| crystal | symmetry | method | crystal density [g/cm3] |
|---|---|---|---|
| Rb6Ba3Sn2GeTe3Se9 | R3 | ML-r2SCAN+rVV10 | 4.48 |
| Pb2Mg(BO3)2 | C2/m | ML-r2SCANh | 6.85 |